P63mc GaN(10-10) on R-3m Bi2Te2S(0001) / ML-r2SCAN+rVV10 (remark: this method failed a lab check) / ideal work of separation (W_sep) 0.44 J m⁻²
cubic Ge(110)/orthorhombic Te2SO7(010) stack / ML-r2SCAN+rVV10 (remark: this method failed a lab check) / ideal work of separation (W_sep) 0.28 J m⁻²
Pm-3m NiAl(110) on Pnnm OsP2(001) / ML-r2SCAN+rVV10 (remark: this method failed a lab check) / ideal work of separation (W_sep) 3.04 J m⁻²
tetragonal HfH2(101)/InSe(0001) [P-6m2] stack / ML-r2SCAN+rVV10 (remark: this method failed a lab check) / ideal work of separation (W_sep) 0.65 J m⁻²
cubic LaAlO3(110)/orthorhombic BaAu2P4(001) stack / ML-r2SCAN+rVV10 (remark: this method failed a lab check) / ideal work of separation (W_sep) 0.96 J m⁻²
Pm-3m TmAu(110) on C2/m TaSb2(001) / ML-r2SCAN+rVV10 (remark: this method failed a lab check) / ideal work of separation (W_sep) 2.65 J m⁻²
hexagonal Si3N4(11-20)/orthorhombic Te2SO7(010) stack, lattice match 2 / ML-r2SCAN+rVV10 (remark: this method failed a lab check) / ideal work of separation (W_sep) 0.74 J m⁻²
Pm-3m YB6(111) on R-3 BiI3(0001) / ML-r2SCAN+rVV10 (remark: this method failed a lab check) / ideal work of separation (W_sep) 0.30 J m⁻²